ML estimates (not calculations).

crystal & symmetry & functional & K0 [GPa] \\
\hline
bismuth zinc oxide Bi2ZnO4 & R3, #146 & ML-r2SCAN & 32.8 \\
zirconium tin boride Zr4SnB3 & P6_3/mmc, #194 & ML-r2SCAN+rVV10 & 148 \\
GaIn5ZnMgSr7 & Immm, #71 & ML-PBEsol & 31.5 \\
zirconium tantalum thorium nitride Zr2Ta2Th3N & R-3m, #166 & ML-r2SCAN & 102 \\